Surrogate-model predictions

ML-predicted HSE06 predicts that F on O's site next to Ga on O's site in monoclinic ZrO2 (remark: shallow levels aren't counted) has a transition level below conduction band (+2/+1) of 2.52 eV.
ML-estimated HSE06 predicts that the first-neighbour pair formed by Ag at a site normally held by Si and the H_i defect in α-quartz SiO2 (remark: shallow levels aren't counted) has a ε(-2/-4) measured down from the conduction band edge of 0.01 eV.
estimated HSE06 predicts that substitutional silver on the hafnium sublattice next to titanium replacing a hafnium atom in monoclinic HfO2 (P21/c) (remark: shallow levels aren't counted) has an energy of the -1/-2 transition below the conduction band bottom of 3.95 eV.
ML-predicted HSE06 gives the Cl_i-Ga_i pair in wurtzite GaN (P63mc) (remark: shallow levels aren't counted) a charge transition level (+4/+3) below the conduction band minimum of 2.3 eV.
estimated HSE06 predicts that Mn substituting for Hf immediately neighbouring substitutional Li on the Hf site in HfZrO4 (Pc) (an ordered alloy) (remark: shallow levels aren't counted) has a transition level below conduction band (-4/-5) of 2.16 eV.
ML-predicted HSE06 predicts that the F_N-Na_i complex in cubic BN (remark: shallow levels aren't counted) has an energy of the +1/-1 transition below the conduction band bottom of 1.42 eV.
ML-HSE06 predicts that an extra, interstitial Si atom beside a S atom occupying a N site in β-Si3N4 (remark: shallow levels aren't counted) has a -2/-3 thermodynamic level below the CBM of 0.24 eV.
ML-HSE06 predicts that the first-neighbour pair formed by substitutional B on the Zn site and an extra Ni atom between lattice sites in wurtzite ZnO (remark: shallow levels aren't counted) has a +3/+2 level below the conduction band minimum of 1.99 eV.
ML-estimated HSE06 gives the Ga_O substitutional defect and the Sb-on-Al substitution side by side in sapphire (Al2O3) (remark: shallow levels aren't counted) a CBM-referenced depth of ε(-3/-4) of 0.36 eV.
ML-estimated HSE06 gives the 1NN complex of the As_Si substitutional defect with the Cu_Hf substitutional defect in hafnon (HfSiO4) (remark: shallow levels aren't counted) a -2/-4 thermodynamic level below the CBM of 1.73 eV.
surrogate HSE06 gives Hf substituting for Mg beside Cl at an O site in MgO (Fm-3m) (remark: shallow levels aren't counted) a CBM-referenced depth of ε(+1/0) of 0.16 eV.
ML-HSE06 gives a nearest-neighbor pair of substitutional P on the O sublattice and Fe in place of one In atom in bixbyite In2O3 (Ia-3) (remark: shallow levels aren't counted) a distance of the +2/0 level below the conduction band of 0.42 eV.
surrogate HSE06 predicts that the first-neighbour pair formed by one Mn atom in an interstitial position and As substituting for Si in silicon (remark: shallow levels aren't counted) has a CBM-referenced depth of ε(+2/+1) of 0.56 eV.